Machine-learning estimates for known or invented materials (not calculations)

## Ga2 Pd1 Y1 Zn4 (R-3m)
ML-r2SCAN meta-GGA results
intraband plasma frequency: 5.14 eV

## Ba3 O1 Pt1 (Pm-3m), Vac_O^0, O-rich
ML-r2SCAN+rVV10 results
formation enthalpy: 6.16 eV

## Be1 Cd1 S2 (Pmc2_1)
ML-r2SCAN meta-GGA results
εs: 8.7

## trigonal La2O2S (0001)/rhombohedral Tl2O (0001) junction
ML-r2SCAN+rVV10 results
remark: this method failed a lab check
separation work: 0.35 J/m^2

## Pn-3m Cu2O(110) on R-3m Ba3As2O8(01-12)
ML-r2SCAN+rVV10 with HSE06 band edges results
barrier height for holes going from the film to the substrate: 3.27 eV

## ZrSiS/single-layer WSe2 contact
ML-r2SCAN+rVV10 results
rigid work of separation: 0.31 J/m^2

## C16H18O8Zn (C2)
ML-r2SCAN+rVV10 results
predicted Eg: 3.57 eV

## film of hexagonal Hf2S (0001) on cubic SrO (100)
ML-r2SCAN+rVV10 with HSE06 band edges results
remark: this method failed a lab check
ΦBn: 0.32 eV